Estimates for ideal, clean interfaces

Crystal & Method & Remark & Ideal work of separation [J/m²] \\
\hline
L-Mg$_2$NF(001) deposited on rhombohedral CuAlO$_2$(01-12) & surrogate r2SCAN+rVV10 & - & 1.37 \\
hexagonal TiB$_2$(10-11) deposited on hexagonal WS$_2$(0001) & surrogate r2SCAN+rVV10 & this method failed a lab check: work of separation & 0.63 \\
cubic LiZn(111) deposited on cubic ScPd$_3$(111) & surrogate r2SCAN+rVV10 & - & 2.19 \\
Pt$_3$Sn(111)/N-terminated Ti$_3$AlN(001) & surrogate r2SCAN+rVV10 & this method has passed no lab check, and failed one on pairs that react & 3.38 \\
Sn(100)/Na$_2$O(111) & surrogate r2SCAN+rVV10 & this method failed a lab check: a work of adhesion's change between two substrates & 0.43 \\
hexagonal Zr(0001) deposited on L12 VIr$_3$(111) & surrogate r2SCAN+rVV10 & - & 5.41 \\
cubic CaS(100) deposited on trigonal La$_2$O$_2$Se(01-11) & surrogate r2SCAN+rVV10 & - & 0.97 \\
Pmmn Cu3Ge(001) on Pnnm CrB4(100) & surrogate r2SCAN+rVV10 & - & 3.66 \\
TaN(10-10) (P-6m2) deposited on α-Pt$_2$Si(100) & surrogate r2SCAN+rVV10 & - & 1.66 \\
P21/c MoO2(10-1) on Cmcm Hf3AlN(001) & surrogate r2SCAN+rVV10 & - & 2.8 \\
CaCu5-type ThIr$_5$(10-10) deposited on orthorhombic FeAl$_6$(111) & surrogate r2SCAN+rVV10 & - & 4.26 \\
rock-salt MgO(100) deposited on cubic Rb$_2$Te(110) & surrogate r2SCAN+rVV10 & - & 0.3 \\
Pm-3m ScF3(110) on P-3m1 Cs2PtC2(10-10) & surrogate r2SCAN+rVV10 & - & 0.42 \\
bcc Mo(110) deposited on tetragonal CuGaSe$_2$(101) & surrogate r2SCAN+rVV10 & this method failed a lab check: work of separation & 2.41 \\
orthorhombic Ti$_3$B$_4$(001) deposited on orthorhombic SrGa$_2$Te$_4$(010) & surrogate r2SCAN+rVV10 & this method failed a lab check: work of separation & 1.09 \\
tetragonal SnO$_2$(100) deposited on cubic ZrOS(110) & surrogate r2SCAN+rVV10 & - & 0.95 \\
fcc Au(110) deposited on orthorhombic SnS(100) & surrogate r2SCAN+rVV10 & this method failed a lab check: work of separation & 1.09 \\
cubic InP(110) deposited on cubic Xe(100) & surrogate r2SCAN+rVV10 & - & 0.14 \\
Fm-3m InTe(111) on P-3m1 AgScSe2(10-14) & surrogate r2SCAN+rVV10 & this method failed a lab check: work of separation & 0.76 \\
CrB(111) grown on K2PtCl6(110) & surrogate r2SCAN+rVV10 & this method failed a lab check: work of separation & 0.62 \\
Zr(0001)/LiTaO$_3$(10−10) & surrogate r2SCAN+rVV10 & this method failed a lab check: a work of adhesion's change between two substrates & 2.32 \\
hexagonal Nb$_2$AlC(0001) deposited on trigonal Sc$_2$C(01-11) & surrogate r2SCAN+rVV10 & - & 3.53 \\
cubic Si(111) deposited on orthorhombic Mg$_2$SiO$_4$(100) & surrogate r2SCAN+rVV10 & - & 1.16 \\
hexagonal MnSb(10-10) deposited on delafossite CuCrO$_2$(1-102) & surrogate r2SCAN+rVV10 & this method failed a lab check: work of separation & 0.77 \\